orthorhombic perovskite-structured YAlO3 (100)/V (110) interface / ML-r2SCAN+rVV10 with HSE06 band edges / n-type SBH 2.5 eV
Sr2AlSiS6 (P-1) / ML-r2SCAN+rVV10 / conduction-band effective mass 1.6 mₑ
P21/m HfTe3 (001) deposited on Fm-3m Li3Sb (111) / ML-r2SCAN+rVV10 (remark: this method failed a lab check) / work of separation 0.7 J m-2
Na17MoOs3O22 (P-1), Os migration by the vacancy mechanism, charge: 2, path: the easiest / ML-HSE06 on a learned potential's paths / activation barrier for hopping 2.6 eV
Ga3O7P (R3m, No. 160), fluorine-on-oxygen substitution, in the growth that favours it most / ML-r2SCAN with HSE06 band edges (remark: further charges may be stable) / midgap formation energy -0.2 eV
Ta(110) on W2B(101) (CuAl2 structure) / ML-r2SCAN+rVV10 (remark: this method failed a lab check) / work of separation 5.5 J m-2
GaAs/Al0.5625Ga0.4375As0.6875P0.3125 on GaAs(001) / ML-HSE06 + SOC (remark: this method failed a lab check) / ΔE_v (GaAs relative to Al0.5625Ga0.4375As0.6875P0.3125) 0.4 eV
Hf(0001) on Zr-ended SrZrO3(101) (orthorhombic perovskite structure) / ML-r2SCAN+rVV10 (remark: this method failed a lab check) / work of separation 2.0 J m-2